Approximate values from a learned model for possibly hypothetical materials (not first-principles results)

With ML-r2SCAN meta-GGA, we obtain for Cr8Ta3Ti (P-3m1) a shear-wave speed c_s of 2.93 km/s.